Output of a DFT surrogate.

ML-r2SCAN+rVV10 run on Bi(0001) on Ta2C(01−11) (anti-CdI2 structure) (remark: this method failed a lab check) finished: work of separation = 1.30 J/m²
ML-HSE06+SOC run on junction between Zn0.25Cd0.75S0.875Se0.125 and Hg0.4375Mg0.5625S0.8125Se0.1875 on CdS(001) (remark: this method failed a lab check) finished: electron barrier from the first layer into the second = -0.13 eV
ML-r2SCAN with HSE06 band edges run on Rh2P/Si (111) interface (remark: this method failed a lab check) finished: electron barrier = 0.51 eV
ML-r2SCAN meta-GGA run on trigonal Rb2SbB3O8 (No. 149) finished: shear modulus = 33.1 GPa
ML-r2SCAN meta-GGA run on monoclinic Mg3OC2 (No. 12) finished: predicted band gap = 0.00 eV
ML-r2SCAN with HSE06 band edges run on Y2C/InGaP2 (001) interface (remark: this method failed a lab check) finished: electron barrier = 0.42 eV
an ML model of a learned potential run on melt-quenched amorphous Y0.51La0.36Si0.13Ox finished: density = 5.20 g/cm³
ML-r2SCAN meta-GGA run on tetragonal La2Ti4CuSn3 (No. 115) finished: plasma frequency = 1.54 eV
ML-r2SCAN+U run on vanadomalayaite (CaVSiO5) finished: mean electron effective mass = 1.75 m_e
ML-r2SCAN with HSE06 band edges run on monoclinic Y4MnTe7 (No. 8), V_Te, Δμ at the growth limit of lowest defect ΔH_f (remark: further charges may be stable) finished: formation energy with Fermi level in mid gap = 1.61 eV
ML-r2SCAN on a learned potential's paths run on orthorhombic SrScO(BO3) (No. 62), B interstitial migration, ion charge: 2, path: the easiest finished: migration barrier = 0.74 eV
ML-r2SCAN+rVV10 run on rhombohedral Cr2Ag2As3 (No. 166) finished: bulk modulus = 85 GPa